Output of a DFT surrogate for possibly hypothetical materials:

[ML-r2SCAN+rVV10] C7CaI12 (R-3): m*_DOS,h = 6.7 mₑ
[ML-DFT (r2SCAN)] AgGeF5 (C2/c): m*_DOS,h = 18.1 mₑ
[ML-r2SCAN+rVV10] Th3P4-type As4Th3: m*_DOS,h = 2.76 mₑ
[ML-r2SCAN+rVV10] C9H17NO4 (P21): m*_DOS,h = 11.3 mₑ
[ML-r2SCAN+rVV10] BaAgTaS4 (P21/m): m*_DOS,h = 2.66 mₑ
[ML-r2SCAN+U] BaCF2O3Zn (P-1): m*_DOS,h = 13.4 mₑ
[ML-DFT (r2SCAN)] S8ScTl4Y3 (R-3m): m*_DOS,h = 0.330 mₑ
[ML-DFT (r2SCAN)] Li3AmO4 (I4/mmm): m*_DOS,h = 8.1 mₑ
[ML-DFT (r2SCAN)] O6OsY2Zn (P21/c): m*_DOS,h = 6.0 mₑ
[ML-r2SCAN+rVV10] C4H8AgNO3S2 (P21/c): m*_DOS,h = 5.0 mₑ
[ML-r2SCAN+U] LiO6TaW (Pc): m*_DOS,h = 5.2 mₑ
[ML-DFT (r2SCAN)] AlCa2O6Ta (C2/m): m*_DOS,h = 3.69 mₑ
[ML-DFT (r2SCAN)] HgGeF6 (P42/mcm): m*_DOS,h = 6.4 mₑ
[ML-DFT (r2SCAN)] EuH2I2Se2Sr (Cm): m*_DOS,h = 27.5 mₑ
[ML-DFT (r2SCAN)] CaFeOTe (P63mc): m*_DOS,h = 9.1 mₑ
[ML-r2SCAN+U] Ac2MgVO6 (R-3): m*_DOS,h = 12.8 mₑ
[ML-r2SCAN+rVV10] CsCrSnS4 (Pm): m*_DOS,h = 3.9 mₑ
[ML-r2SCAN+U] Mn2O11Si4 (P-1): m*_DOS,h = 11.1 mₑ
[ML-DFT (r2SCAN)] CsCd(NO3)Cl2 (P63/mmc): m*_DOS,h = 19.7 mₑ
[ML-r2SCAN+rVV10] Cs2Se4SiZn (Fddd): m*_DOS,h = 3.47 mₑ
[ML-r2SCAN+U] Co3O16Ru4Sn (Pm): m*_DOS,h = 4.2 mₑ
[ML-DFT (r2SCAN)] Ca2F2O3Ti (P4/nmm): m*_DOS,h = 3.56 mₑ
[ML-DFT (r2SCAN)] NaReSiO6 (P21/c): m*_DOS,h = 13.6 mₑ
[ML-r2SCAN+rVV10] Na2Be2Hg2TeS4 (P3m1): m*_DOS,h = 1.93 mₑ
[ML-DFT (r2SCAN)] As6O24SeSr10 (P-3): m*_DOS,h = 18.1 mₑ
[ML-DFT (r2SCAN)] LiNSr2Te (P4/mmm): m*_DOS,h = 1.48 mₑ
[ML-DFT (r2SCAN)] Zn2PaCuO6 (Cm): m*_DOS,h = 5.1 mₑ
[ML-r2SCAN+rVV10] RbAgCdTe2 (P-1): m*_DOS,h = 1.50 mₑ
[ML-DFT (r2SCAN)] N8O6P6Sr3 (P-3): m*_DOS,h = 2.22 mₑ
[ML-DFT (r2SCAN)] Ta2CdO6 (C2/c): m*_DOS,h = 3.33 mₑ
[ML-r2SCAN+rVV10] C4H12Cu3N20 (P-1): m*_DOS,h = 7.8 mₑ
[ML-r2SCAN+rVV10] F5P (Cc): m*_DOS,h = 21.3 mₑ